Machine-learning estimates, not calculations

HfO2 (Pca21), Sc migration by the interstitial mechanism, polar orthorhombic, charge +3 by surrogate DFT (r2SCAN) -> migration barrier 2.45 eV
hexagonal lanthanum oxide (P-3m1), Ga-on-O substitution next to a Fe-on-La substitution by surrogate hybrid DFT (HSE06) -> binding energy (positive if they attract) (Fe_La(0) + Ga_O(+5) → Fe_La–Ga_O(+5)) 1.36 eV
C-type yttrium oxide, interstitial Cl atom next to an In-on-Y substitution by surrogate hybrid DFT (HSE06) (remark: shallow levels aren't counted) -> transition level above valence band (+2/+1) 0.45 eV
h-boron nitride (P6_3/mmc), Nb-on-B substitution next to a F-on-N substitution by ML-estimated hybrid DFT (HSE06) (remark: shallow levels aren't counted) -> transition level above valence band (+2/+1) 2.03 eV
IGZO (P2/m), interstitial Na atom next to a N-on-O substitution, long-range-ordered alloy by ML-hybrid DFT (HSE06) -> binding energy (positive if they attract) (N_O(+4) + Na_i(+1) → N_O–Na_i(+5)) -1.45 eV
monoclinic gallium oxide, Mg-on-Ga substitution next to an As-on-O substitution by ML-estimated hybrid DFT (HSE06) -> binding energy (positive if they attract) (between neutral defects) 1.94 eV
aluminum nitride, migration of the Fe interstitial, 3+ charge state by ML-predicted DFT (r2SCAN) -> migration barrier 2.1 eV
zinc selenide, Re-on-Zn substitution next to a Cl-on-Se substitution by ML-predicted hybrid DFT (HSE06) -> binding energy (positive if they attract) (Cl_Se(+1) + Re_Zn(+1) → Cl_Se–Re_Zn(+2)) -0.23 eV
CuAu-I ordered In0.5Ga0.5As (P-4m2), Zr-on-In substitution next to a La-on-Ga substitution, long-range-ordered alloy by ML-predicted hybrid DFT (HSE06) -> binding energy (positive if they attract) (between neutral defects) 0.07 eV
2H-molybdenum disulfide, interstitial F atom next to a Hf-on-Mo substitution by ML-hybrid DFT (HSE06) -> binding energy (positive if they attract) (Fermi level at the valence band's top) 0.5 eV
tetragonal strontium titanate (I4/mcm), interstitial Fe atom next to a Fe-on-Ti substitution by ML-predicted hybrid DFT (HSE06) -> binding energy (positive if they attract) (Fermi level at the host's own trapped hole's level) 0.07 eV
3C-silicon carbide, migration of the In interstitial, 1+ charge state by ML-estimated DFT (r2SCAN) -> migration barrier 2.24 eV
zinc oxide, interstitial Li atom next to an interstitial H atom by estimated hybrid DFT (HSE06) -> binding energy (positive if they attract) (H_i(+1) + Li_i(+1) → H_i–Li_i(+2)) -0.34 eV
hcp cobalt, V_Co-mediated Ni_Co diffusion by ML-predicted DFT (r2SCAN) -> migration barrier 0.82 eV
wurtzite beryllium oxide, V_O-mediated Br_O diffusion, 3+ charge state by surrogate DFT (r2SCAN) -> migration barrier 3.39 eV
zinc-blende InP (F-43m), Ga on P's site next to interstitial Cu by ML-hybrid DFT (HSE06) -> binding energy (positive if they attract) (Ga_P(-2) + Cu_i(+1) → Ga_P–Cu_i(-1)) 0.93 eV
sapphire (alumina), As-on-O substitution next to an As-on-Al substitution by ML-estimated hybrid DFT (HSE06) (remark: shallow levels aren't counted) -> transition level above valence band (+5/+4) 0.83 eV
gallium antimonide, migration of the Hf interstitial, 1+ charge state by surrogate DFT (r2SCAN) -> migration barrier 1.72 eV
gallium phosphide, migration of the Au interstitial, 1+ charge state by ML-predicted DFT (r2SCAN) -> migration barrier 0.53 eV
diamond cubic Si (Fd-3m), interstitial Cl next to interstitial Ni by ML-estimated hybrid DFT (HSE06) -> binding energy (positive if they attract) (Cl_i(+1) + Ni_i(0) → Cl_i–Ni_i(+1)) 0.27 eV
gallium nitride, Ti-on-Ga substitution next to an Ag-on-Ga substitution by ML-predicted hybrid DFT (HSE06) -> binding energy (positive if they attract) (Ag_Ga(-1) + Ti_Ga(+1) → Ag_Ga–Ti_Ga(0)) 0.75 eV
alpha-quartz SiO2 (P3221), N on O's site next to Na on Si's site by ML-hybrid DFT (HSE06) -> binding energy (positive if they attract) (Fermi level at mid-gap) 1.93 eV
zinc-blende Si0.5Ge0.5 (F-43m), O-on-Ge substitution next to a Nb-on-Ge substitution, long-range-ordered alloy by ML-hybrid DFT (HSE06) (remark: shallow levels aren't counted) -> transition level below conduction band (0/-1) 0.35 eV
cubic Sc2O3 (Ia-3), As on Sc's site next to interstitial vanadium (V, which isn't a vacancy) by surrogate hybrid DFT (HSE06) (remark: shallow levels aren't counted) -> transition level above valence band (+5/+3) 1.9 eV